# Machine-learning estimates for materials that may not exist

## tetragonal Sr2LaPt4Sn3 in P-4m2, No. 115
ML-DFT (r2SCAN) results
lowest principal unscreened plasma frequency: 2.29 eV

## tetragonal ThMg2ScIn2Sn2 in P4/mmm, No. 123
ML-DFT (r2SCAN) results
CIELAB lightness L*: 82.3

## AgHfF4 in C2/m
ML-DFT (r2SCAN) results
energy of cohesion: 5.27 eV atom⁻¹

## hexagonal WMoS4 in P-6m2, No. 187, Ni substituting for W (Ni_{W}), in the growth that favours it most
ML-r2SCAN+rVV10 with HSE06 band edges results
remark: further charges may be stable
formation energy at the VBM for charge state -1: 3.57 eV

## orthorhombic Y3Cu2Zn9 in Immm, No. 71
ML-DFT (r2SCAN) results
intensity reflection coefficient at 650 nm: 66.4 %

## monoclinic Sr2CaSbO6 in C2/m, No. 12
ML-DFT (r2SCAN) results
formation enthalpy with spin-orbit coupling: -2.51 eV atom⁻¹

## tetragonal Cs3Zr2Ti2Sb6Rh6 in I4/mmm, No. 139
ML-DFT (r2SCAN) results
C44: 17.6 GPa

## VTeSe4 in P-1
ML-r2SCAN+rVV10 results
elastic anisotropy index Aᵁ: 4.3

## tetragonal Mg4Rh3 in I4/mmm, No. 139
ML-DFT (r2SCAN) results
theoretical density: 6.05 g/cm³

## monoclinic Ba(SCN)2 in C2/c, No. 15
ML-r2SCAN + SOC results
spin splitting of the valence band: 0.00 meV

## rhombohedral MgTiO3(10-14)/cubic Na2Te(111) stack
ML-r2SCAN+rVV10 results
dipole-induced potential shift at the interface: 0.96 eV

## Ba3LaMn2W2O12 in P1
ML-r2SCAN+U and HSE06 results
longitudinal piezoelectric e constant maximised over direction: 0.31 C/m²